# ML estimates for known or invented materials

Formula  Space group  Functional  Intensity of the strongest infrared line [km/mol]
Pd(KF4)F  C2/c  ML-r2SCAN+U and HSE06  429
Ba4ThScO3F9  P4/mmm  ML-r²SCAN  1992
Na2BiSbSe4  P21/m  ML-r2SCAN+rVV10 and r2SCAN  878
Sr4LuInO6F2  C2/c  ML-r²SCAN  1214
TbHoO3  Pnma  ML-r²SCAN  772
RaSc(BO3)F2  P-1  ML-r²SCAN  1526
Cu2ZnSiSe2S2  Fmm2  ML-r²SCAN  550
Sb3O4Br  P2/c  ML-r²SCAN  1792
Mn2Hf3S8  Immm  ML-r²SCAN  1755
Li2HgCl4  P2/m  ML-r2SCAN+U and HSE06  459
K2C2O4  P21/c  ML-r²SCAN  1383
BaGe(AsO4)2  C2/m  ML-r²SCAN  1693
Sr2BP2F  Pnma  ML-r²SCAN  1042
HfTiO4  P1  ML-r²SCAN  993
RbPb(NO3)F  P-6c2  ML-r²SCAN  2266
Ca8Si3Ge  Aem2  ML-r²SCAN  1259
BaCaHfZrO6  P21  ML-r²SCAN  1278
Sr4ZrCr2Cu6Pd6O16  C2/m  ML-r2SCAN+U and HSE06  2971
LiZnCe2(CO3)4F  P63/mmc  ML-r2SCAN+U and HSE06  8469
La3Cu3Te2Se10  Imm2  ML-r2SCAN+rVV10 and r2SCAN  649
La3PaO7  Cmcm  ML-r2SCAN+rVV10 and r2SCAN  2252
KRbLi2Sb2Se7  Cc  ML-r²SCAN  311
Ag2PtO3  Cm  ML-r2SCAN+rVV10 and r2SCAN  580
Mg2ZnWN4  Pmn21  ML-r²SCAN  1877
BaSrSi2Au4S8  I222  ML-r2SCAN+rVV10 and r2SCAN  904
Sr(IO3)2  P21  ML-r²SCAN  792
BaMgP3O2N5  P21/c  ML-r²SCAN  2033
SrMnF5  C2/c  ML-r2SCAN+U and HSE06  656
TiOF2  P-1  ML-r2SCAN+rVV10 and r2SCAN  1006
RbZnPO4  P21/c  ML-r²SCAN  791
TlScAs2S6  P21  ML-r²SCAN  543
YMn3(BO3)4  R3  ML-r2SCAN+U and HSE06  7562